Estimates, from a fitted model

The standard ML-estimated unit-cell parameter a of P-3 Cs2MnH6N12 is 9.8 Å.
Short answer: ML-estimated linear coefficient of thermal expansion of InNiHO3 is 15.8 10⁻⁶/K.
Inset: PI5; ML-estimated melting temperature = 427 K.
"SrNi2O3","ML-estimated modulus of rigidity","73 GPa"